ML estimates for possibly hypothetical materials (not first-principles results)

| Formula | Space group | Case | Functional | Remark | Result |
|---|---|---|---|---|---|
| Zn₂AlNbN₄ | P2₁, monoclinic | - | ML-hybrid DFT (HSE06) | - | optical dielectric constant 5.65 |
| Al0.25Ga0.75As0.375P0.625/In0.8125Al0.1875As0.0625P0.9375 on Si(001) | - | - | ML-HSE06+SOC | this method failed a lab check | valence band offset (Al₀.₂₅Ga₀.₇₅As₀.₃₇₅P₀.₆₂₅ relative to In₀.₈₁₂₅Al₀.₁₈₇₅As₀.₀₆₂₅P₀.₉₃₇₅) -0.09 eV |
| Ba₃RaLi₄As₁₆ | P2₁/m, monoclinic | V(Ba) defect | ML-r2SCAN with HSE06 band edges | further charges may be stable | (1+/0) charge transition level above the VBM 0.06 eV |
| a-In₂O₃–SnO₂–Y₂O₃–GeO₂ (40.3 mol% In₂O₃, 35.7 mol% SnO₂, 14.7 mol% Y₂O₃, 9.3 mol% GeO₂) | - | - | ML-DFT (r2SCAN) | a learned potential made the glass | static dielectric constant 15.9 |